Learned estimates of DFT results for possibly hypothetical materials (not first-principles results)

According to ML-r²SCAN+rVV10, Ho8P3Te3Se [R-3m] has a L* value of 58.1.

According to ML-r²SCAN, La3Ti2TaO11 [Pmc21] has an E_CB2 − E_CB1 of 0.02 eV.

According to ML-r²SCAN+rVV10 shifted to the HSE06 gap, C9H11Cl2NO2 [C2/m] has a zero-frequency electronic refractive index of 1.71.

At the ML-r²SCAN+U level, Ca2VWO6 [Fm-3m] shows a splitting between the top valence band and the next same-spin band of 0.094 eV.

According to ML-r²SCAN+rVV10, Ra2Ga2Se5 [Pbca] has a splitting of the top two valence bands of 0.000 eV.

At the ML-r²SCAN level, La3Ga5SiO14 [P-1] shows a Young's modulus of 121 GPa.

At the ML-r²SCAN level, Ac2HfS5 [Pnma] (300 K) shows a phononic thermal diffusivity of 1.26 mm²/s.

According to ML-r²SCAN+rVV10, InSb3F18 [P-3] has a m_e* in the ab plane of 0.82 m_e.

According to ML-r²SCAN, MgPd40Au15 [P1] has a Young's modulus of 124 GPa.

According to ML-r²SCAN, Co5O4S [P63/mmc] has a mean atomic volume of 10.5 A^3/atom.

At the ML-r²SCAN level, Ba3La2Mg5Zn4Ga4 [Cm] shows an interband part of Im ε(ω) at a photon energy of 5 eV of 4.56.

According to ML-r²SCAN, Na2AgSi [Cm] has a volumetric mass density of 3.18 g/cm3.